ScAl3(110) on GaAs(111)B; ML-r2SCAN+rVV10 with HSE06 band edges (remark: this method failed a lab check); electron barrier: 0.90 eV
NbSb2(20-1) on AgCoO2(10-10); ML-r2SCAN+rVV10 with HSE06 band edges (remark: this method failed a lab check); electron barrier: 1.12 eV
LaRu2(111) on NdSF(001); ML-r2SCAN+rVV10 with HSE06 band edges (remark: this method failed a lab check; 4f levels left out); electron barrier: -0.27 eV
fcc Co(110) on hexagonal Si3N4(10-10); ML-r2SCAN+rVV10 with HSE06 band edges (remark: this method failed a lab check); electron barrier: 3.68 eV
Cu(100) on HfSiO4(110), lattice match 2; ML-r2SCAN+rVV10 with HSE06 band edges (remark: this method failed a lab check); electron barrier: 2.30 eV
Pd3Te2(110) on BaO2(001); ML-r2SCAN+rVV10 with HSE06 band edges (remark: this method failed a lab check); electron barrier: 2.35 eV
Nb3Au(111) on Sr2PdO3(001), lattice match 2; ML-r2SCAN+rVV10 with HSE06 band edges (remark: this method failed a lab check); electron barrier: 0.48 eV
Cmcm ZrSi2(001) on I4/mcm Ba3TiS5(001); ML-r2SCAN+rVV10 with HSE06 band edges (remark: this method failed a lab check); electron barrier: 0.64 eV